Estimates from a network trained on simulations for real and hypothetical materials:

ML-r2SCAN meta-GGA gives Sr2RuIn (space group P4/mmm) a predicted E_g of 0.00 eV. ML-r2SCAN meta-GGA predicts that Ta₈Ti₉Ni₃₃Ge₁₃ (space group P6₃/mmc) has a K_0 of 211 GPa. ML-r2SCAN meta-GGA predicts that the (102) surface of TaNb2V2Bi (space group I4/mmm) has a workfunction of 3.91 eV. ML-r2SCAN meta-GGA gives amorphous (SiO₂)₀.₇₁(Al₂O₃)₀.₂₁₉(Ta₂O₅)₀.₀₇₁ (remark: a learned potential made the glass) a predicted E_g (with band tails) of 3.99 eV. ML-r2SCAN meta-GGA predicts that a neutral copper monovacancy in Ni₂Cu₂Zn₃Ge (space group Pn-3m) (Cu-rich conditions) has a defect formation enthalpy ΔH_f of 0.09 eV. ML-r2SCAN meta-GGA gives amorphous (ZrO₂)₀.₉₃(MgO)₀.₀₇ (remark: a learned potential made the glass) a low-frequency dielectric constant of 23.7. ML-HSE06 with spin–orbit coupling gives GaAs₀.₃₇₅P₀.₅Sb₀.₁₂₅/ZnSSe (Se content 43.75%), pseudomorphic on Hg₀.₁₈₇₅Zn₀.₈₁₂₅S(001) (remark: this method failed a lab check) a conduction-band offset (ZnS₀.₅₆₂₅Se₀.₄₃₇₅ minus GaAs₀.₃₇₅P₀.₅Sb₀.₁₂₅) of -0.06 eV. ML-r2SCAN with HSE06 band edges predicts that a selenium-on-silver antisite defect in Ag₅SbSe₄ (space group Cmc2₁) (in the growth limit that most favours this defect) (remark: further charges may be stable) has a formation energy with the Fermi level at midgap of 1.12 eV. ML-r2SCAN with HSE06's shift predicts that amorphous Zr₀.₄Si₀.₂₁Hf₀.₂₁Y₀.₁₈O₁.₂₅₁N₀.₄₃₉ (remark: a learned potential made the glass; this method failed a lab check) has a predicted E_g (Tauc) of 3.81 eV. ML-r2SCAN meta-GGA predicts that the (210) surface plane of La₃CrS₆(AlS₃) (space group P-43m) (from the bulk band edges) has a valence band maximum below the vacuum level of 5.59 eV. ML-r2SCAN with hybrid band edges, after melting in r2SCAN predicts that gallium arsenide with a Sc₀.₈Er₀.₂O₁.₅ overlayer (remark: this method failed a lab check; 4f levels left out) has a ΔE_c (Sc₀.₈Er₀.₂O₁.₅ relative to GaAs) of 1.99 eV. ML-r2SCAN meta-GGA gives Y2Au2Ir15 (space group R-3m) a shear modulus of 105 GPa. ML-r2SCAN+rVV10 gives LuMg(100)/gallium phosphide (100), lattice match 2 (remark: this method failed a lab check) a work of interfacial separation of 3.46 J/m². ML-r2SCAN+rVV10 with HSE06 band edges gives tantalum dioxide (100)/ScPtSb(110) (remark: this method failed a lab check) an electron Schottky barrier of 0.86 eV. ML-r2SCAN+rVV10 predicts that amorphous Si₀.₇₁Mg₀.₂₁B₀.₀₈O₀.₂₆₃N₀.₉₉₁ (remark: a learned potential made the glass) has a density of 2.89 g cm⁻³. ML-HSE06 with spin–orbit coupling predicts that In0.3125Ga0.6875As0.25Sb0.75/InAs0.875Sb0.125 on InAs(001) (remark: this method failed a lab check) has a valence-band offset (In₀.₃₁₂₅Ga₀.₆₈₇₅As₀.₂₅Sb₀.₇₅ minus InAs₀.₈₇₅Sb₀.₁₂₅) of 0.37 eV.